| formula | functional | remark | work of separation [J/m²] |
|---|---|---|---|
| SrAg5(10-10)/HfSe2(0001) stack | ML-r2SCAN+rVV10 | this method failed a lab check | 1.00 |
| Pd3Sn(100)/CuCrO2(1-102) stack | ML-r2SCAN+rVV10 | this method failed a lab check | 1.67 |
| AgInS2(101)/Ba2ZnO3(001) stack, lattice match 2 | ML-r2SCAN+rVV10 | this method failed a lab check | 1.04 |
| MgSiAs2(001)/Pr2O2S(0001) stack | ML-r2SCAN+rVV10 | this method failed a lab check | 0.91 |
| rhombohedral InSe(0001)/Ba4Ta2O9(0001) stack | ML-r2SCAN+rVV10 | this method failed a lab check | 0.21 |
| Pmmn Cu3Al(001) on I-4 InPS4(100) | ML-r2SCAN+rVV10 | this method failed a lab check | 0.99 |
| Fm-3m LaS(100) on C2/c Li3TaO4(001) | ML-r2SCAN+rVV10 | this method failed a lab check | 0.90 |
| SnWO4(110)/B(10-11) stack | ML-r2SCAN+rVV10 | this method failed a lab check | 2.21 |
| Ba2TiO4(001)/LaTaO4(100) stack | ML-r2SCAN+rVV10 | this method failed a lab check | 1.20 |
| CaSe(100)/AgIn5Se8(001) stack | ML-r2SCAN+rVV10 | this method failed a lab check | 0.52 |
| Fm-3m GeTe(100) on Fm-3m Pd(100) | ML-r2SCAN+rVV10 | this method failed a lab check | 2.90 |
| CuAlS2(110)/SrF2(111) stack, lattice match 2 | ML-r2SCAN+rVV10 | this method failed a lab check | 0.80 |
| TiS3(001)/GaGeTe(0001) stack | ML-r2SCAN+rVV10 | this method failed a lab check | 0.28 |
| LaS(100)/LiRhO2(10-14) stack | ML-r2SCAN+rVV10 | this method failed a lab check | 2.17 |
| Fm-3m Pb(100) on P-1 In4Sn3O12(001) | ML-r2SCAN+rVV10 | this method failed a lab check | 1.14 |
| Ir(111)/LaCuO2(01-12) stack | ML-r2SCAN+rVV10 | this method failed a lab check | 1.56 |
| CsPbCl3(100)/Ba3P4(100) stack | ML-r2SCAN+rVV10 | this method failed a lab check | 0.72 |
| Fm-3m LiBr(110) on C2/m As2Te3(201) | ML-r2SCAN+rVV10 | this method failed a lab check | 0.22 |
| P4/nmm LaCuOS(001) on Pnma Ba3GeO(010) | ML-r2SCAN+rVV10 | this method failed a lab check | 1.42 |
| orthorhombic CsPbBr3(010)/SrZrN2(10-14) stack | ML-r2SCAN+rVV10 | this method failed a lab check | 0.79 |
| LiCl(100)/NdS(100) stack | ML-r2SCAN+rVV10 | this method failed a lab check | 0.48 |
| La10Si8O3(10-10)/NaInSe2(10-14) stack | ML-r2SCAN+rVV10 | this method failed a lab check | 1.18 |
| Ba2ZnAs2(010)/SiC(110) [F-43m] stack | ML-r2SCAN+rVV10 | this method failed a lab check | 1.15 |
| Li(100)/CuGaTe2(110) stack | ML-r2SCAN+rVV10 | this method failed a lab check | 1.47 |
| δ-NbN(100)/Ca(111) stack | ML-r2SCAN+rVV10 | this method failed a lab check | 1.58 |
| BaO(100)/SrHfO3(010) stack | ML-r2SCAN+rVV10 | this method failed a lab check | 2.91 |
| Fe3Al2Si3(001)/trigonal La2O3(0001) stack | ML-r2SCAN+rVV10 | this method failed a lab check | 1.71 |
| Zr(0001)/Gd2Ti2O7(110) stack | ML-r2SCAN+rVV10 | this method failed a lab check | 1.87 |
| Ag3Sn(100)/PdTe2(0001) stack | ML-r2SCAN+rVV10 | this method failed a lab check | 0.98 |
| YF3(101)/Cs2PbCl6(100) stack | ML-r2SCAN+rVV10 | this method failed a lab check | 0.30 |
| XeF4(100)/Mg4Ta2O9(0001) stack, lattice match 2 | ML-r2SCAN+rVV10 | this method failed a lab check | 0.57 |
| Tb(10-11)/NdMg2(111) stack | ML-r2SCAN+rVV10 | this method failed a lab check | 2.00 |